Task: estimate the ML-r2SCAN+rVV10 with HSE06 band edges result for AgMg(110) on top of Ta$_2$O$_5$(111).
Answer: electron barrier 0.6 eV

Q: What does ML-r2SCAN+rVV10 give for bilayer Na3TeO3(OH) (remark: this method failed a lab check)?
A: The work of separation is 0.33 J/m².

Q: What does ML-r2SCAN+rVV10 give for Rh(111) on top of C54-type TiSi$_2$(111) (remark: this method failed a lab check)?
A: The work of separation is 4.6 J/m².

Task: estimate the ML-DFT (r2SCAN) result for the (01$\bar{1}$8) surface of rhombohedral Li2 N7 Sc2 Y4 (R$\bar{3}$m, No. 166).
Answer: surface energy 1.0 J/m2

Q: What does ML-r2SCAN+rVV10 give for 1L PtS$_2$/Al(111)?
A: The unrelaxed work of separation is 0.8 J/m².

Q: What does ML-r2SCAN+rVV10 give for a film of tetragonal BaTiO$_3$(100) on hexagonal HfB$_2$(10$\bar{1}$1), coincidence cell 2 (remark: this method failed a lab check)?
A: The work of separation is 2.0 J/m².

Q: What does an ML model of a dielectric-dependent hybrid+SOC give for the AgTa$_x$Nb$_{1-x}$O$_3$ (x = 0.75)–PbTiO$_3$ heterointerface, coherently strained to (001)-oriented SrTiO$_3$ (remark: this method failed a lab check)?
A: The electron barrier from the first layer into the second is 0.0 eV.

Q: What does ML-r2SCAN+rVV10 give for a film of PbFCl-type CaHBr(001) on β-PbF$_2$(110), coincidence cell 2 (remark: this method failed a lab check)?
A: The work of separation is 0.2 J/m².

Q: What does ML-hybrid DFT (HSE06) give for trigonal Cd2 F9 K3 Pb1 (P$\bar{3}$m1, No. 164)?
A: The predicted band gap is 4.6 eV.

Q: What does ML-DFT (r2SCAN) give for the (0 0 1) surface of orthorhombic Al1 Ni2 Ti1 (Pmmn, No. 59)?
A: The adsorption energy of H by r2SCAN is -0.7 eV.

Q: What does ML-r2SCAN+rVV10 with HSE06 band edges give for monolayer MoSSe (Se side down) on Cu3Au(111) (remark: this method failed a lab check)?
A: The electron barrier is 0.8 eV.

Task: estimate the ML-hybrid DFT (HSE06) result for cubic B3 H12 Sc1 (Fm$\bar{3}$c, No. 226).
Answer: predicted band gap 4.9 eV

Task: estimate the ML-DFT (r2SCAN) result for monoclinic Ga2 Pt1 S6 Si1 (C2/c, No. 15).
Answer: electronic permittivity by r2SCAN 6.8

Q: What does ML-DFT (r2SCAN) give for the (10-10) surface of Y4ZrTi2GaC6 (P3m1)?
A: The surface energy is 1.6 J/m2.

Q: What does ML-r2SCAN+rVV10 give for GeSbTeS glass (atomic ratio Ge:Sb:Te:S = 10:37:39:14) (remark: a learned potential made the glass)?
A: The formation energy is 0.0 eV/atom.

Q: What does ML-DFT (r2SCAN) give for an isolated Al solute atom in cubic gold (Fm$\bar{3}$m, No. 225)?
A: The heat of solution from its element is -0.8 eV.